cubic ZrMo$_2$(100) on top of rhombohedral HgIn(01$\bar{1}$2) | ML-r2SCAN+rVV10 | contact potential difference V$_{CPD}$ -0.34 eV
Fm-3m Ca(110) on Fm-3m Cu(111), fit 2 | ML-r2SCAN+rVV10 | contact potential difference V$_{CPD}$ -1.96 eV
cubic ZrMo$_2$(100) on top of rhombohedral NiS(11$\bar{2}$0) | ML-r2SCAN+rVV10 | contact potential difference V$_{CPD}$ -1.98 eV
cubic MgAu(110) on top of hexagonal Hf(0001), fit 4 | ML-r2SCAN+rVV10 | contact potential difference V$_{CPD}$ -0.42 eV
fcc Pt(111) on top of cubic MgAu(111), fit 3 | ML-r2SCAN+rVV10 | contact potential difference V$_{CPD}$ 1.76 eV
tetragonal Ta$_5$Si$_3$(110) on top of orthorhombic Y$_3$Ge$_4$(001) | ML-r2SCAN+rVV10 | contact potential difference V$_{CPD}$ 0.32 eV
cubic ScB$_{12}$(111) on top of cubic MgAu(111) | ML-r2SCAN+rVV10 | contact potential difference V$_{CPD}$ 1.75 eV
fcc Au(111) on top of cubic TaIr$_3$(110), fit 2 | ML-r2SCAN+rVV10 | contact potential difference V$_{CPD}$ 0.67 eV
fcc Au(111) on top of orthorhombic Zr$_3$AlN(001) | ML-r2SCAN+rVV10 | contact potential difference V$_{CPD}$ 1.46 eV
rhombohedral PdCoO$_2$(01$\bar{1}$2) on top of cubic FeCo(110) | ML-r2SCAN+rVV10 | contact potential difference V$_{CPD}$ 0.02 eV
hexagonal ZrNi$_3$(10$\bar{1}$0) on top of Mn5Si3-type Y$_5$Si$_3$(10$\bar{1}$0) | ML-r2SCAN+rVV10 | contact potential difference V$_{CPD}$ 1.51 eV
orthorhombic CrB(021) on top of SnBi(100) [Fm$\bar{3}$m] | ML-r2SCAN+rVV10 | contact potential difference V$_{CPD}$ 0.92 eV
C49 ZrSi$_2$(010) on top of β′-TaRu(101) | ML-r2SCAN+rVV10 | contact potential difference V$_{CPD}$ 0.44 eV
tetragonal WB(001) on top of cubic VN(100) | ML-r2SCAN+rVV10 | contact potential difference V$_{CPD}$ 0.91 eV
trigonal TiSe$_2$(0001) on top of fcc Ac(110), fit 2 | ML-r2SCAN+rVV10 | contact potential difference V$_{CPD}$ 2.65 eV
pyrite CoS$_2$(100) on top of cubic TaN(100) | ML-r2SCAN+rVV10 | contact potential difference V$_{CPD}$ 1.73 eV
orthorhombic TiSi(110) on top of fcc Ni(100) | ML-r2SCAN+rVV10 | contact potential difference V$_{CPD}$ -0.91 eV
hexagonal Zr(0001) on top of α-V$_2$C(010) | ML-r2SCAN+rVV10 | contact potential difference V$_{CPD}$ 0.69 eV
fcc Cu(100) on top of fcc Cu(111), fit 4 | ML-r2SCAN+rVV10 | contact potential difference V$_{CPD}$ -0.31 eV
hexagonal Ho(0001) on top of cubic LaMg(110) | ML-r2SCAN+rVV10 | contact potential difference V$_{CPD}$ 0.01 eV
Pmmn RuB2(001) on Pnma Ni2Si(100) | ML-r2SCAN+rVV10 | contact potential difference V$_{CPD}$ -0.93 eV
cubic Fe$_3$O$_4$(111) on top of anti-ThCr2Si2-type Gd$_2$BiO$_2$(101), fit 3 | ML-r2SCAN+rVV10 | contact potential difference V$_{CPD}$ 1.33 eV
tetragonal FePd(001) on top of rhombohedral Pt$_3$Te$_4$(0001) | ML-r2SCAN+rVV10 | contact potential difference V$_{CPD}$ -0.31 eV
tetragonal Sn(100) on top of hexagonal AuSn(10$\bar{1}$1), fit 3 | ML-r2SCAN+rVV10 | contact potential difference V$_{CPD}$ -0.51 eV
β-Mo$_2$N(001) on top of cubic YPo(100) | ML-r2SCAN+rVV10 | contact potential difference V$_{CPD}$ 0.37 eV
trigonal Ta$_2$C(10$\bar{1}$0) on top of cubic VN(100) | ML-r2SCAN+rVV10 | contact potential difference V$_{CPD}$ 0.42 eV
cubic MgAg(111) on top of orthorhombic Pd$_7$Se$_4$(100) | ML-r2SCAN+rVV10 | contact potential difference V$_{CPD}$ -1.29 eV
C2/m Pt3Si(10-1) on P63/mmc Hf(10-10), fit 3 | ML-r2SCAN+rVV10 | contact potential difference V$_{CPD}$ 1.39 eV
P63/mmc Ti2InN(0001) on I4/mcm Mo5Si3(110), fit 2 | ML-r2SCAN+rVV10 | contact potential difference V$_{CPD}$ 0.16 eV
Fm-3m ScAs(100) on P4/nmm CuMnAs(100) | ML-r2SCAN+rVV10 | contact potential difference V$_{CPD}$ 0.06 eV
tetragonal Mo$_2$B(001) on top of bcc W(110), fit 2 | ML-r2SCAN+rVV10 | contact potential difference V$_{CPD}$ -0.01 eV
monoclinic Ta$_2$Se$_3$(10$\bar{1}$) on top of monoclinic Ni$_3$Sn$_4$(20$\bar{1}$) | ML-r2SCAN+rVV10 | contact potential difference V$_{CPD}$ 0.14 eV